Estimated by a model fitted to DFT

ML-predicted r²SCAN+rVV10 gives Sr₂Ru₃O₁₀ (100)/4H SiC (11-20) (remark: this method failed a lab check: work of separation) a work of separation of 1.47 J/m².
ML-predicted r²SCAN+rVV10 predicts that Fe (100)/InGaN₂ (100) [wurtzite (11-20)] (remark: this method failed a lab check: work of separation) has a work of separation of 2.62 J/m².